C16H20N2OS (P-1) / ML-r2SCAN with spin–orbit coupling / conduction spin splitting coefficient α 0.000 eV Å
Ti3PbO8 (P-43m, #215) / ML-r2SCAN meta-GGA / hole Frohlich coupling 4
Ag7CuBi2Sb2 (I4/mmm, #139) / ML-r2SCAN meta-GGA / states at Fermi level 0.35 per eV per atom
SrCa2FeS4O12 (P2_1/c, #14) / ML-r2SCAN+U / lead of parallel spins over the best other order -1 meV per magnetic atom
Mg15ZnO16 (Im-3m) / ML-r2SCAN with spin–orbit coupling / r2SCAN gap with the coupling 5.2 eV
KMgScTe3 (P21/m) / ML-r2SCAN+rVV10 and r2SCAN / strongest infrared line's intensity 425 km/mol
Tl2YSmSe4 (P2/m, #10) / ML-r2SCAN+rVV10 / electron density of states mass 1.9 m_e
Ag3NbSe4 (P-43m, #215) / ML-r2SCAN+rVV10 and r2SCAN / largest harvesting figure 0.1 GPa